# Properties predicted by machine learning for real and hypothetical materials (not first-principles results)

Task: estimate the ML-DFT-r2SCAN result for intermetallic Mn$_{3}$InIr (Pm-3m).
Answer: cohesive energy of the solid 4.05 eV/atom

Q: What does ML-DFT-r2SCAN give for BaMg4FeIn2 (R-3m)?
A: The cohesive energy of the solid is 2.36 eV/atom.

Q: What does ML-DFT-r2SCAN give for intermetallic Hf$_{2}$Ta$_{3}$Rh (P6$_{3}$/mmc)?
A: The cohesive energy of the solid is 7.32 eV/atom.

Task: estimate the ML-DFT-r2SCAN result for K$_{8}$La$_{4}$ZrNb$_{7}$O$_{28}$ (Cm).
Answer: cohesive energy of the solid 6.23 eV/atom

Task: estimate the ML-r2SCAN+rVV10 result for Si$_{6}$AsRh$_{6}$C$_{2}$ (P4/mmm).
Answer: cohesive energy of the solid 5.97 eV/atom

Q: What does ML-r2SCAN+rVV10 give for intermetallic ScGaBi$_{2}$ (P4/nmm)?
A: The cohesive energy of the solid is 3.37 eV/atom.

Task: estimate the ML-DFT-r2SCAN result for ordered Hf$_{0.5}$Zr$_{0.5}$Zn (Cmcm).
Answer: cohesive energy of the solid 3.99 eV/atom

Task: estimate the ML-DFT-r2SCAN result for Mn2NbTl (Cmcm).
Answer: cohesive energy of the solid 3.56 eV/atom

Q: What does ML-DFT-r2SCAN give for intermetallic Y$_{4}$CuCa (P1)?
A: The cohesive energy of the solid is 3.75 eV/atom.

Q: What does ML-DFT-r2SCAN give for intermetallic AgLiBi$_{4}$ (P2/c)?
A: The cohesive energy of the solid is 2.30 eV/atom.

Q: What does ML-DFT-r2SCAN give for Cu2SnTeS2 (Imm2)?
A: The cohesive energy of the solid is 3.52 eV/atom.

Q: What does ML-DFT-r2SCAN give for TiV$_{2}$BN$_{2}$ (Cmcm)?
A: The cohesive energy of the solid is 6.34 eV/atom.